ML-r²SCAN+rVV10 with HSE06 band edges predicts that an iron(II,III) oxide (100) [Fd-3m] contact on zinc silicon arsenide (100) [I-42d] (remark: this method failed a lab check) has a Schottky barrier Φn of 1.07 eV.

ML-r²SCAN+rVV10 with HSE06 band edges predicts that a platinum (110) [Fm-3m] contact on nickel oxide (100) [Fm-3m] (remark: this method failed a lab check) has a Schottky barrier Φn of 2.79 eV.

ML-r²SCAN+rVV10 with HSE06 band edges gives an iridium oxide (100) [P4_2/mnm] contact on Cu2HgGeS4 (110) [I-42m] (remark: this method failed a lab check) a Schottky barrier Φn of 0.38 eV.

ML-r²SCAN+rVV10 with HSE06 band edges gives a niobium diarsenide (20-1) [C2/m] contact on calcium oxide (100) [Fm-3m] (remark: this method failed a lab check) a Schottky barrier Φn of 3.63 eV.

ML-r²SCAN+rVV10 with HSE06 band edges gives a Ti9Se2 (010) [Pbam] contact on CsLaSe2 (10-11) [R-3m] (remark: this method failed a lab check) a Schottky barrier Φn of 0.41 eV.

ML-r²SCAN+rVV10 with HSE06 band edges predicts that a molybdenum dioxide (100) [P4_2/mnm] contact on beryllium aluminate (010) [Pnma] (remark: this method failed a lab check) has a Schottky barrier Φn of 4.63 eV.

ML-r²SCAN+rVV10 with HSE06 band edges gives a trinickel phosphide (100) [I-4] contact on HZO (101) [P-1] [baddeleyite (-101)] (remark: this method failed a lab check) a Schottky barrier Φn of 1.88 eV.

ML-r²SCAN+rVV10 with HSE06 band edges predicts that a CuAu3 (110) [Pm-3m] contact on cobalt aluminate (100) [Fd-3m] (remark: this method failed a lab check) has a Schottky barrier Φn of 3.02 eV.

ML-r²SCAN+rVV10 with HSE06 band edges gives a PdCoO2 (0001) [R-3m] contact on calcium oxide (100) [Fm-3m], lattice match 2 (remark: this method failed a lab check) a Schottky barrier Φn of 2.02 eV.

ML-r²SCAN+rVV10 with HSE06 band edges predicts that a terbium arsenide (100) [Fm-3m] contact on calcium fluoride (111) [Fm-3m] (remark: this method failed a lab check; 4f levels left out) has a Schottky barrier Φn of 2.82 eV.

ML-r²SCAN+rVV10 with HSE06 band edges predicts that a dysprosium (0001) [P6_3/mmc] contact on indium antimonide (111)A [F-43m] (remark: this method failed a lab check; 4f levels left out) has a Schottky barrier Φn of -0.09 eV.

ML-r²SCAN+rVV10 with HSE06 band edges gives a SrHg (100) [Pm-3m] contact on zirconia (100) [P4_2/nmc] (remark: this method failed a lab check) a Schottky barrier Φn of 0.96 eV.

ML-r²SCAN+rVV10 with HSE06 band edges predicts that an YIr2 (111) [Fd-3m] contact on beryllium telluride (110) [F-43m] (remark: this method failed a lab check) has a Schottky barrier Φn of 1.27 eV.

ML-r²SCAN+rVV10 with HSE06 band edges gives a NbGa3 (001) [I4/mmm] contact on zirconia (110) [P2_1/c], lattice match 2 (remark: this method failed a lab check) a Schottky barrier Φn of 1.46 eV.

ML-r²SCAN+rVV10 with HSE06 band edges predicts that a Ti5Se4 (110) [I4/m] contact on gadolinium orthogallate (001) [Pnma] (remark: this method failed a lab check; 4f levels left out) has a Schottky barrier Φn of 1.83 eV.

ML-r²SCAN+rVV10 with HSE06 band edges gives Pm-3m ScAl3(111) on Ama2 Sr2GeSe4(010) (remark: this method failed a lab check) a Schottky barrier Φn of 0.69 eV.

ML-r²SCAN+rVV10 with HSE06 band edges predicts that Fm-3m TaN(100) on C2/m BiSe2(100) (remark: this method failed a lab check) has a Schottky barrier Φn of 0.48 eV.

ML-r²SCAN+rVV10 with HSE06 band edges gives a tungsten disilicide (101) [I4/mmm] contact on zirconium silicate (110) [I4_1/amd] (remark: this method failed a lab check) a Schottky barrier Φn of 1.57 eV.

ML-r²SCAN+rVV10 with HSE06 band edges predicts that a carbon (0001) [P6_3/mmc] contact on BST50 (110) [I4mm] [perovskite (100)] (remark: this method failed a lab check) has a Schottky barrier Φn of 1.17 eV.

ML-r²SCAN+rVV10 with HSE06 band edges gives a TiW (100) [Fd-3m] [bcc (100)] contact on gallium selenide (0001) [P6_3/mmc] (remark: this method failed a lab check) a Schottky barrier Φn of 1.27 eV.

ML-r²SCAN+rVV10 with HSE06 band edges gives P3121 IrGe4(10-10) on Cmce LaOS(110), fit 2 (remark: this method failed a lab check) a Schottky barrier Φn of 1.73 eV.

ML-r²SCAN+rVV10 with HSE06 band edges gives a tungsten disilicide (001) [I4/mmm] contact on Bi4Te3 (01-15) [R-3m] (remark: this method failed a lab check) a Schottky barrier Φn of 0.06 eV.

ML-r²SCAN+rVV10 with HSE06 band edges predicts that a vanadium dihydride (111) [Fm-3m] contact on zirconium diselenide (0001) [P-3m1] (remark: this method failed a lab check) has a Schottky barrier Φn of 0.18 eV.

ML-r²SCAN+rVV10 with HSE06 band edges gives P6/mmm ZrB2(10-11) on R-3m NaHF2(11-20) (remark: this method failed a lab check) a Schottky barrier Φn of 2.44 eV.

ML-r²SCAN+rVV10 with HSE06 band edges predicts that a Pd3Sn (110) [Pm-3m] contact on barium calcium tungstate (112) [I4/m], lattice match 3 (remark: this method failed a lab check) has a Schottky barrier Φn of 1.08 eV.

ML-r²SCAN+rVV10 with HSE06 band edges predicts that a tantalum nitride (100) [Fm-3m] contact on lithium zinc nitride (100) [F-43m] (remark: this method failed a lab check) has a Schottky barrier Φn of 0.46 eV.

ML-r²SCAN+rVV10 with HSE06 band edges predicts that a TbHg (111) [Pm-3m] contact on LaCuO2 (11-20) [R-3m], lattice match 4 (remark: this method failed a lab check; 4f levels left out) has a Schottky barrier Φn of 0.66 eV.

ML-r²SCAN+rVV10 with HSE06 band edges gives Pm-3m HoMg(110) on Pmc21 AlGaN2(100) [wurtzite (11-20)] (remark: this method failed a lab check; 4f levels left out) a Schottky barrier Φn of 1.84 eV.

ML-r²SCAN+rVV10 with HSE06 band edges gives a CuAl (11-2) [C2/m] contact on cadmium telluride (110) [F-43m] (remark: this method failed a lab check) a Schottky barrier Φn of 0.21 eV.

ML-r²SCAN+rVV10 with HSE06 band edges gives a gold (111) [Fm-3m] contact on cesium lead chloride (110) [Pm-3m] (remark: this method failed a lab check) a Schottky barrier Φn of 1.01 eV.

ML-r²SCAN+rVV10 with HSE06 band edges predicts that Fm-3m ScSe(100) on Pmn21 Ag3PS4(010) (remark: this method failed a lab check) has a Schottky barrier Φn of 0.52 eV.

ML-r²SCAN+rVV10 with HSE06 band edges gives a tungsten carbide (10-10) [P-6m2] contact on barium titanate (100) [P4mm] (remark: this method failed a lab check) a Schottky barrier Φn of 1.19 eV.